# ML estimates for real and hypothetical materials (not first-principles results)

Crystal & Space group & Case & Theory & Remark & Result \\
\hline
Ta2CoIn & P-6 & - & ML-DFT (r2SCAN) & - & B 169 GPa \\
W$_2$YCsO$_8$ & P-3m1 & - & ML-DFT (r2SCAN) & - & cohesive energy with SOC 6.31 eV/atom \\
Ca2BeSbAs & P21/m & at 300 K & ML-r2SCAN+rVV10 & - & percentage contribution of tunneling to thermal conductivity 3.1 \\
Sn$_{15}$V$_7$Mn$_2$O$_{39}$ & R3m & - & ML-r2SCAN+U & - & max. atomic moment 4.2 Bohr magnetons \\
In$_2$NiCo & P4/mmm & - & ML-DFT (r2SCAN) & probably metallic, and in good metals electrons carry most of the heat & minimum lattice thermal conductivity 0.88 W/m-K \\
RuYNdO$_5$ & Pna2$_1$ & - & ML-r2SCAN shifted to the HSE06 gap & - & energy at which direct absorption first reaches 10 per micrometre 2.09 eV \\
NiIr3 & Pm-3m & neutral Ni vacancy, Ni-rich & ML-DFT (r2SCAN) & - & ΔM$_{tot}$ -0.07 Bohr magnetons \\
trirutile copper(II) tantalate & - & - & ML-r2SCAN+U & - & valence-band separation E$_{v1}$ − E$_{v2}$ within the VBM spin channel 0.002 eV \\
NiCu$_3$O$_6$ & P2$_1$ & - & ML-r2SCAN+U & - & spin polarisation at the Fermi level 59 % \\
Sn$_2$Y$_2$B$_2$C & C2/m & - & ML-DFT (r2SCAN) & - & solar absorptivity of the opaque material 47.3 % \\
CuMg2InTe4 & I-42m & - & ML-r2SCAN+rVV10 and r2SCAN & - & total intensity of the IR-active modes 1367 km/mol \\
Rh$_7$AgMg$_{15}$Ca & R3 & - & ML-DFT (r2SCAN) & - & interband ε$_2$ at 1 eV 35.0 \\
Ba10Na3ZnSb3O20 & R-3c & - & ML-hybrid DFT (HSE06) & - & estimated E$_g$^dir 4.41 eV \\
AlIn$_2$As$_3$ & I-4m2 & - & ML-r2SCAN+rVV10 shifted to the HSE06 gap & - & n$_o$(589 nm) 3.64 \\
Zn$_{12}$V$_5$Mg$_2$Li$_5$ & Immm & - & ML-DFT (r2SCAN) & - & absorption cross section per unit volume of a small sphere in water from 400 to 700 nm 13.2 μm²/μm³ \\
F-43m ZnSe(111)A on R-3m Bi2Te3(0001) & - & - & ML-r2SCAN+rVV10 with HSE06 band edges & - & conduction band offset of ZnSe with respect to Bi$_2$Te$_3$ 2.41 eV \\
Cu4Ge2Pt7Au7 & Pmm2 & - & ML-DFT (r2SCAN) & - & magnetic moment per atom 0.000 μ_B/atom \\
In$_{14}$Ge$_7$Pt$_{14}$Au$_2$S$_{28}$ & I-42m & - & ML-r2SCAN+rVV10 & - & absorption cross section per unit volume of a small sphere in water from 400 to 700 nm 9.7 μm²/μm³ \\
Rh$_4$BiNiCd$_{10}$La$_4$ & Cm & - & ML-DFT (r2SCAN) & - & ρλ 26.9 ×10⁻¹⁶ Ω m² \\
AlNi$_{15}$Nb$_4$ & P4/mmm & - & ML-DFT (r2SCAN) & - & min(E$_{non}$-FM) − E$_{FM}$ 0 meV per magnetic atom \\
RaMgAg4 & C2/m & - & ML-DFT (r2SCAN) & - & interband ε$_2$ at 1 eV 37.5 \\
MnMg$_3$Se$_4$ & P2/c & - & ML-r2SCAN shifted to the HSE06 gap & - & long-wavelength Δn 0.0038 \\
B$_7$H$_{14}$Br$_2$O$_3$ & Pmn2$_1$ & - & ML-r2SCAN+rVV10 & - & ν 0.275 \\
Mn$_9$Ca$_2$RbS$_2$O$_{10}$ & P-3m1 & - & ML-hybrid DFT (HSE06) & - & theoretical density 4.12 g/cm³ \\
Ag$_8$Li$_3$NaCl$_{12}$ & P4/mmm & - & ML-r2SCAN+rVV10 shifted to the HSE06 gap & - & ideal PCE at 0.5 μm absorber thickness (direct transitions only) 0.2 % \\
YAu$_2$Ca$_8$ & Fm-3m & - & ML-DFT (r2SCAN) & - & estimated band-gap energy (incl. SOC) 0.00 eV \\
Pd$_3$Sn$_3$AlLu$_3$Y$_2$ & P3 & - & ML-DFT (r2SCAN) & - & T$_D$ 265 K \\
CrAl$_2$Ti$_4$O & P-3m1 & - & ML-DFT (r2SCAN) & - & absorption cross section per unit volume of a small sphere in water from 700 to 1350 nm 4.34 μm²/μm³ \\
CoLaSi$_3$ & I4mm & - & ML-DFT (r2SCAN) & - & mean imaginary part of the interband dielectric function from 800 to 2500 nm 30.5 \\
Hg$_2$NiMnO$_6$ & P2$_1$2$_1$2 & - & ML-PBEsol+U & - & R (below E$_g$) 0.268 \\
Rh$_3$NiFe$_{24}$Ti$_8$ & R-3m & - & ML-DFT (r2SCAN) & - & spectral reflectance R(λ) at 450 nm 55.3 % \\
NiNa$_2$SCl$_2$ & Cmc2$_1$ & - & ML-r2SCAN+rVV10 shifted to the HSE06 gap & - & birefringence Δn at 589 nm 0.239 \\